# Surrogate-model predictions for known or invented materials

Task: estimate the ML-DFT (r2SCAN) result for AgNi2F5 (Cmcm) (at 300 K).
Answer: C_v-weighted anharmonic phonon linewidth as % of frequency 4.14

Q: What does ML-r2SCAN+rVV10 give for Cd3S2Se (Cc) (at 300 K)?
A: The C_v-weighted anharmonic phonon linewidth as % of frequency is 1.77.